# Neural-network predictions for possibly hypothetical materials (not first-principles results)

ML-r²SCAN predicts that rhombohedral Cl12CoY7 (space group R-3, rhombohedral) has a formation enthalpy of -2.17 eV atom⁻¹.
ML-r²SCAN gives hexagonal Sc2Sn (space group P-62m, hexagonal) a formation enthalpy of -0.63 eV atom⁻¹.
ML-r²SCAN gives orthorhombic Au2B3CaIn2W (space group Cmc21, orthorhombic) a formation enthalpy of -0.26 eV atom⁻¹.
ML-r²SCAN predicts that monoclinic N4Y3 (space group C2/m, monoclinic) has a formation enthalpy of -1.47 eV atom⁻¹.
ML-r²SCAN gives tetragonal Al12Fe4Pd3Zn2 (space group P4mm, tetragonal) a formation enthalpy of -0.36 eV atom⁻¹.
ML-r²SCAN gives orthorhombic Au5RhZn6 (space group Cmmm, orthorhombic) a formation enthalpy of -0.26 eV atom⁻¹.
ML-r²SCAN predicts that TmLaBi2 (space group P-3m1) has a formation enthalpy of -1.17 eV atom⁻¹.
ML-r²SCAN gives hexagonal HfLa5MnPt5Ti6 (space group P63/mmc, hexagonal) a formation enthalpy of -0.65 eV atom⁻¹.
ML-rev-vdW-DF2 gives In4Ta4KSe10 (space group R3m) a formation enthalpy of -0.73 eV atom⁻¹.
ML-HSEsol predicts that Ag24SrHg7I40 (space group I-4m2) has a formation enthalpy of -0.39 eV atom⁻¹.
ML-r²SCAN predicts that tetragonal CaGeMg2Si (space group I4mm, tetragonal) has a formation enthalpy of -0.39 eV atom⁻¹.
ML-r²SCAN predicts that NaAgO (space group Pnma) has a formation enthalpy of -0.85 eV atom⁻¹.